Estimates for ideal, clean interfaces

Compound	Method	Remark	Work of separation [J/m^2]
fcc Au(111)/cubic SnF3(100) interface	ML-r2SCAN+rVV10	this method failed a lab check: work of separation	0.33
PdSi(111) with a Pd(111) overlayer	ML-r2SCAN+rVV10	this method has passed no lab check, and failed one on pairs that react	3.73
diamond-structured C(110) with a CoAl(110) overlayer	ML-r2SCAN+rVV10	this method failed its lab check	4.72
hexagonal Zr(0001)/rhombohedral RbSmO2(10-14) interface	ML-r2SCAN+rVV10	this method failed a lab check: work of separation	1.44
tetragonal AlInP2(001) [zincblende (100)]/tetragonal ScVO4(101) interface	ML-r2SCAN+rVV10	-	0.9
hexagonal Nb3Te4(10-10)/rock-salt KH(100) interface	ML-r2SCAN+rVV10	this method failed a lab check: work of separation	0.85
rhombohedral BaSnF6(01-12)/tetragonal TeO2(100) interface	ML-r2SCAN+rVV10	-	0.43
hexagonal Ti5Si3(10-10)/hexagonal WN(10-10) interface	ML-r2SCAN+rVV10	-	4.1
HfC(110) with a Zr(0001) overlayer	ML-r2SCAN+rVV10	this method has passed no lab check, and failed one on pairs that react	4.78
C15 ZrW2(111)/monoclinic MoO2(010) interface	ML-r2SCAN+rVV10	-	4.78
C2/m Nb2Se(001) on Fm-3m LaH2(111)	ML-r2SCAN+rVV10	-	1.32
L12 NbRh3(100)/α-SrTa2O6(100) interface	ML-r2SCAN+rVV10	this method failed a lab check: work of separation	1.51